A fitted model's guesses for materials that may not exist:

When Ga₂InLa₂ in P4/mbm is calculated with ML-DFT-r2SCAN, the rms Fermi velocity is 3.40 ×10⁵ m/s.
When ThVN2 in Pmmn is calculated with ML-DFT-r2SCAN, the lead of parallel spins over the best other order is -127 meV per magnetic atom.
We ran ML-r2SCAN+rVV10 on SnLa₆P₂S₃ in C2/m and found that its rms Fermi velocity is 5.66 ×10⁵ m/s.
We ran ML-DFT-r2SCAN on InSc₄Si₂S in P6̄m2 and found that its width of hyperbolic range is 0.000 eV.
When C₁₅H₁₉ClO₃ in P1̄ is calculated with ML-DFT-r2SCAN, the electron density of states mass is 8.7 m_e.
We ran ML-r2SCAN with HSE06 band edges on ScGa on ZnS(001) (remark: this method failed a lab check) and found that its hole barrier is 2.51 eV.
We ran ML-r2SCAN shifted to the HSE06 gap on BaMoO4 in C2 and found that its birefringence at 589 nm is 0.074.
We ran ML-DD-r2SCANH with spin-orbit coupling on Ag₂GeSeTe₂ in Cmc2₁ and found that its excess of the least direct gap over the band gap by DD-r2SCANH is 0.036 eV.
We ran ML-r2SCAN shifted to the HSE06 gap + spin-orbit coupling on Hg₄BiS₂Cl₅ in P2₁ and found that its birefringence at long wavelengths is 0.175.
When Be₃Sr₆Si₄Cl₆O₁₃ in I4/m is calculated with ML-DFT-HSE06, the electronic polarisability is 49.1 Å³ per formula unit.
When Cs₅As₅Se₁₂ in P4̄ is calculated with ML-r2SCAN+rVV10, the electron density of states mass is 1.19 m_e.
When amorphous silicon-phosphorus-carbon-nitrogen (11 at.% Si, 34 at.% P, 45 at.% C and 10 at.% N, 3.048 g/cm3) is calculated with ML-r2SCAN+rVV10 (remark: a learned potential made the glass), the mean bond length is 1.803 Å.